A fitted model's guesses for possibly hypothetical materials (not calculations):

## CsBiUO<sub>6</sub> (space group #14)
ML-r2SCAN+U results
estimated least direct gap: 1.8 eV

## Li<sub>18</sub>SbS<sub>6</sub>N (space group #4)
ML-r2SCAN+rVV10 results
estimated least direct gap: 2.4 eV

## CaTiO3 (space group P21/c)
ML-r2SCAN results
estimated least direct gap: 4.1 eV

## ZnLa<sub>2</sub>S<sub>4</sub> (space group #123)
ML-HSE06 results
estimated least direct gap: 1.6 eV

## Sn<sub>16</sub>H<sub>16</sub>Cl<sub>2</sub>N<sub>2</sub>O<sub>3</sub> (space group #2)
ML-r2SCAN+rVV10 results
estimated least direct gap: 1.6 eV

## Ga<sub>2</sub>HfTaN<sub>5</sub> (space group #122)
ML-HSE06 results
estimated least direct gap: 2.5 eV

## KSb<sub>3</sub>Au<sub>4</sub>S<sub>15</sub> (space group #7)
ML-HSE06 results
estimated least direct gap: 2.1 eV

## CsCa<sub>4</sub>NbCu<sub>2</sub>Te<sub>7</sub>S (space group #40)
ML-HSE06 results
estimated least direct gap: 1.6 eV

## Zn10Mo2AsN11 (space group I-4)
ML-r2SCAN results
estimated least direct gap: 0.6 eV

## CrSnBiO<sub>6</sub> (space group #102)
ML-HSE06 results
estimated least direct gap: 1.8 eV

## La<sub>3</sub>InO<sub>6</sub> (space group #148)
ML-HSE06 results
estimated least direct gap: 5.1 eV

## cubic Cr<sub>3</sub>B<sub>7</sub>O<sub>13</sub>Br
ML-r2SCAN+U results
estimated least direct gap: 2.6 eV

## Cs2TiCl6 (space group Fm-3m)
ML-r2SCAN+U+rVV10 results
estimated least direct gap: 2.7 eV

## Sr4CoRuO8 (space group Cmmm)
ML-r2SCAN results
estimated least direct gap: 0.9 eV

## UVO3(TaO4)(SeO4) (space group P-1)
ML-r2SCAN+D4 results
estimated least direct gap: 2.4 eV

## CuGeBiSbF<sub>10</sub> (space group #4)
ML-r2SCAN+rVV10 results
estimated least direct gap: 1.2 eV